Approximate values from a learned model for known or invented materials (not first-principles results):

crystal, space group, theory, ε_0 − ε_∞
YPbF7, P21, ML-DFT (r2SCAN), 5.7